Estimated by a model fitted to DFT

Within surrogate r2SCAN+rVV10, face-centered cubic Al(111) on trigonal Pd3P2S8(0001) (remark: this method failed a lab check: work of separation) is found to have a work of separation of 0.4 J/m².

Within surrogate r2SCAN+rVV10, Fd-3m LiGa(111) on Fm-3m Na2O(111) (remark: this method failed a lab check: work of separation) is found to have a work of separation of 0.9 J/m².

Within surrogate r2SCAN+rVV10, MgCu2-type HfMo2(100) on monoclinic TaTe2(20-1) is found to have a work of separation of 2.1 J/m².

hcp Er(0001) on rhombohedral RbLaO2(0001) was studied in surrogate r2SCAN+rVV10 (remark: this method failed a lab check: work of separation), where its work of separation equals 0.3 J/m².

Within surrogate r2SCAN+rVV10, P63/mmc Zr(0001) on R-3m PdCoO2(01-12) is found to have a work of separation of 4.3 J/m².

Within surrogate r2SCAN+rVV10, cubic LaZn(111) on hexagonal SrIn2P2(0001) (remark: this method failed a lab check: work of separation) is found to have a work of separation of 2.3 J/m².

Within surrogate r2SCAN+rVV10, body-centered cubic W(110) on orthorhombic FeAl3Si2(110) is found to have a work of separation of 4.1 J/m².

orthorhombic Sr2SnS4(010) on rhombohedral ScBO3(10-14) was studied in surrogate r2SCAN+rVV10, where its work of separation equals 0.5 J/m².

Fddd TiSi2(111) on C2/m Ga4GeO8(20-1) was studied in surrogate r2SCAN+rVV10 (remark: this method failed a lab check: work of separation), where its work of separation equals 0.7 J/m².

hexagonal Cd(10-11) on D8m W5Si3(100) was studied in surrogate r2SCAN+rVV10, where its work of separation equals 2.1 J/m².

cubic FeNi3(111) on hexagonal CuS(0001) was studied in surrogate r2SCAN+rVV10, where its work of separation equals 2.5 J/m².

Within surrogate r2SCAN+rVV10, CuAu-I-type MnPt(101) on wurtzite-derived Mg2PN3(100) (remark: this method failed a lab check: work of separation) is found to have a work of separation of 1.5 J/m².